VNi5Pt4 [P-3] by ML-r2SCAN → interband ε2 (2 eV) 30
intermetallic Ni$_{5}$Cu$_{4}$Pt [P4/mmm] by ML-r2SCAN → interband ε2 (2 eV) 17
Ce$_{2}$Pd$_{2}$AsP [P$\bar{6}$m2] by ML-r2SCAN → interband ε2 (2 eV) 21
intermetallic ScAg$_{4}$Zn$_{4}$ [I4/mmm] by ML-r2SCAN → interband ε2 (2 eV) 19